Surrogate-model predictions

Calculations on Lu on Hf's site next to Mg on Hf's site in monoclinic HfO2 with ML-estimated HSE06 (remark: shallow levels aren't counted) yield a depth of the -1/-3 level below the CBM of 4.01 eV.

Calculations on substitutional boron on the silicon sublattice next to magnesium in place of one carbon atom in 4H-SiC with ML-HSE06 yield a neutral binding energy of 3.02 eV.